These notes report only estimates from a machine-learned model of what the named methods would give, not calculations or measurements. Some random noise has been added.

In the case of an overlayer of Pd(001) on polar orthorhombic hafnia-type ZrO2(110) with C at 1/3 monolayer coverage at the buried interface (remark: this method failed a lab check: a work of adhesion's change between two substrates), the film-substrate work of separation (including relaxation, with the impurity remaining on the surface where it is more stable) from ML-estimated r2SCAN+rVV10 is 1.7 J/m².
As for Bi(0001) on Ta2Si(101) (CuAl2 structure) with Mn at 2.29 monolayer coverage trapped beneath the film (remark: this method has passed no lab check, and failed one on pairs that react), the work of separation (relaxed separated slabs minus the joined interface, per unit area, with the impurity on its preferred side) with ML-estimated r2SCAN+rVV10 comes out at about 2.61 J/m².
Density functional theory with ML-estimated r2SCAN+rVV10 puts the work of separation after relaxation for Sn(100) in contact with VN(001) (rock salt structure) across an interface containing 0.38 ML of F (remark: this method has passed no lab check, and failed one on pairs that react) at 0.8 J/m².
Our ML-estimated r2SCAN estimate of the work of separation for the NiAl(110)/CuAl2-type Ni2B(112) junction incorporating F at an areal density of 5.3 nm^-2 (remark: not checked against measurements) is 1.4 J/m².
For an interface holding Mn at a dose of 3.7e14 cm^-2 between Ru(0001) and MoO2(100) (tugarinovite structure) (remark: this method has passed no lab check, and failed one on pairs that react), the ML-estimated r2SCAN+rVV10 work of separation is 2.60 J/m².
Here the interfacial work of separation for B-ended W2B(001) (CuAl2 structure) coated with Ca(111), with 8.9e14 atoms/cm² of S at the boundary (remark: not checked against measurements) is given by ML-estimated r2SCAN as about 0.8 J/m².
Property: relaxed work of separation (cost per unit area of detaching the film, with the impurity on the more favourable face); system: B-ended aluminium diboride-type MgB2(10-14) coated with Cu(111), with O impurities at 9.7e14 cm⁻² at the boundary (remark: this method has passed no lab check, and failed one on pairs that react); ML-estimated r2SCAN+rVV10 value: 1.00 J/m².
